Estimates, from a fitted model

ML-estimated band gap [electronvolts]
LiFe3(ClO2)2 = 2.00
Hf0.8Mn0.2F3 = 4.54
hafnium pyroarsenate = 5.23
Ba3Li4Sb4 = 0.85
lithium strontium germanate = 5.73
K4CdBr6 = 4.83
CuAg2Hg2O4 = 1.62
Rb2Sn2Ba0.05Hg2.95S8 = 2.49
RbHo0.01Tb0.99S2 = 3.71
Ba2.1Sr0.9InS4Cl = 3.39
Ca2NdOsO6 = 1.34
NaSb5S8 = 1.60
LiAgSe = 1.22
BaCr0.15Sc1.85Si3O10 = 4.50
Cs1.99K0.01OsBr6 = 1.54
Cu3KO6Sn2 = 2.13
cubic perovskite rubidium strontium fluoride = 10.25
Ca3Sb3N7 = 2.00
EuCu2SiSe4 = 2.18
KSb0.98Nb0.02S2O8 = 4.06
Be0.6Zn0.4In2SiSe6 (R3) = 2.25
LaSiAgO4 = 4.09
Li2SrSiS4 = 4.34
NaErTe2 (R-3m) = 2.24
Ce2IrCuO6 = 0.59
NaCdN (Pnma) = 0.88
MnAsS = 1.18
Sr2ZnH6 = 3.53
Nd0.392Lu0.588Bi0.02As0.04P0.96O4 = 6.79
Ba9Sn3H15C12N11 = 3.03
Cs2Cd0.3Hg5.7S7 = 1.66
NaSi5BO12 = 7.57